Surrogate-model predictions

BiAlO₃(112̄0) [R3c] on AlN(112̄0) [P6₃mc]; surrogate r²SCAN+rVV10; ideal work of separation: 2.77 J m-2
Mo(110) [Im3̄m] on ZnSiO₃(110) [C2/c]; surrogate r²SCAN+rVV10 (remark: this method failed a lab check: work of separation); ideal work of separation: 1.99 J m-2
Ru(101̄0) [P6₃/mmc] on NbSe₂(0001) [P6₃/mmc]; surrogate r²SCAN+rVV10; ideal work of separation: 2.17 J m-2
Pd₃B(001) [Pnma] on Hf₅Te₄(110) [I4/m]; surrogate r²SCAN+rVV10; ideal work of separation: 2 J m-2
NbP(101) [I4₁md] on SiSe₂(100) [Ibam]; surrogate r²SCAN+rVV10 (remark: this method failed a lab check: work of separation); ideal work of separation: 0.49 J m-2
P21/m TiS3(001) on R-3m CdCl2(0001); surrogate r²SCAN+rVV10; ideal work of separation: 0.26 J m-2
NbP(101) [I4₁md] on ThCu₂P₂(101̄1) [P3̄m1]; surrogate r²SCAN+rVV10 (remark: this method failed a lab check: work of separation); ideal work of separation: 1.61 J m-2
Ru(0001) [P6₃/mmc] on Sc₂Si₂O₇(010) [C2/m]; surrogate r²SCAN+rVV10 (remark: this method failed a lab check: work of separation); ideal work of separation: 1.13 J m-2
CuSe₂(101) [Pnnm] on CaCl₂(010) [Pnnm]; surrogate r²SCAN+rVV10 (remark: this method failed a lab check: work of separation); ideal work of separation: 0.26 J m-2
TiO(001) [C2/m] on Bi₂O₂S(021) [Pnnm]; surrogate r²SCAN+rVV10 (remark: this method failed a lab check: work of separation); ideal work of separation: 1.82 J m-2
R-3m RbTmO2(0001) on P63/mmc K3Bi(0001); surrogate r²SCAN+rVV10; ideal work of separation: 0.63 J m-2
Al₅C₃N(0001) [P6₃/mmc] on FeP₂(101) [Pnnm]; surrogate r²SCAN+rVV10; ideal work of separation: 1.27 J m-2
V₆Si₅(010) [Ibam] on W₂C(010) [Pbcn]; surrogate r²SCAN+rVV10; ideal work of separation: 4.8 J m-2
Ge(111) [Fd3̄m] on YAlO₃(100) [Pnma]; surrogate r²SCAN+rVV10; ideal work of separation: 1.18 J m-2
Sn(100) on MoSi₂(101) (molybdenum disilicide type); surrogate r²SCAN+rVV10 (remark: this method has passed no lab check, and failed one on pairs that react); ideal work of separation: 1.67 J m-2
AlP(110) [F4̄3m] on Bi₂SiO₅(110) [Cmc2₁]; surrogate r²SCAN+rVV10; ideal work of separation: 1.88 J m-2
Fm-3m CaO(100) on P21/c Ba3P14(010); surrogate r²SCAN+rVV10; ideal work of separation: 0.36 J m-2
HfIr₃(111) [Pm3̄m] on Ti₂AlC(0001) [P6₃/mmc]; surrogate r²SCAN+rVV10; ideal work of separation: 5.69 J m-2
PdCoO₂(011̄2) [R3̄m] on Tb₂O₂Te(103) [I4/mmm]; surrogate r²SCAN+rVV10 (remark: this method failed a lab check: work of separation); ideal work of separation: 1.52 J m-2
Tm(101̄0) [P6₃/mmc] on WN(0001) [P6̄m2]; surrogate r²SCAN+rVV10; ideal work of separation: 5.28 J m-2
CrB₄(001) [Pnnm] on GeSe(100) [Pnma]; surrogate r²SCAN+rVV10 (remark: this method failed a lab check: work of separation); ideal work of separation: 1.47 J m-2
Co(110) [Fm3̄m] on AgGaSe₂(101) [I4̄2d]; surrogate r²SCAN+rVV10 (remark: this method failed a lab check: work of separation); ideal work of separation: 2.22 J m-2
W(100) [Im3̄m] on Ti₅Si₄(001) [P4₁2₁2]; surrogate r²SCAN+rVV10; ideal work of separation: 4.84 J m-2
PdTe₂(0001) [P3̄m1] on InSiTe₃(0001) [P3̄1m]; surrogate r²SCAN+rVV10 (remark: this method failed a lab check: work of separation); ideal work of separation: 0.45 J m-2
P4/mmm MnGa(001) on R-3m Ca2AsI(10-14); surrogate r²SCAN+rVV10 (remark: this method failed a lab check: work of separation); ideal work of separation: 1.2 J m-2
AlTi₄N₃(0001) [P6₃/mmc] on Ti₂InN(0001) [P6₃/mmc]; surrogate r²SCAN+rVV10; ideal work of separation: 5.16 J m-2
Ni₃S₂(011̄2) [R32] on MoO₃(100) [Pnma]; surrogate r²SCAN+rVV10 (remark: this method failed a lab check: work of separation); ideal work of separation: 1.49 J m-2
TaB(111) [Cmcm] on ThNi₂(101̄1) [P6/mmm]; surrogate r²SCAN+rVV10; ideal work of separation: 3.76 J m-2
CuAu(001) [P4/mmm] on Cu₂SiS₃(010) [Cc]; surrogate r²SCAN+rVV10 (remark: this method failed a lab check: work of separation); ideal work of separation: 1.85 J m-2
LaRh₂(110) [Fd3̄m] on SrAl₄O₇(001) [C2/c]; surrogate r²SCAN+rVV10 (remark: this method failed a lab check: work of separation); ideal work of separation: 1.78 J m-2
As₂Te₃(001) [C2/m] on PtS₂(0001) [P3̄m1]; surrogate r²SCAN+rVV10; ideal work of separation: 0.28 J m-2
HoTl(110) [Pm3̄m] on HfB₂(0001) [P6/mmm]; surrogate r²SCAN+rVV10; ideal work of separation: 3.52 J m-2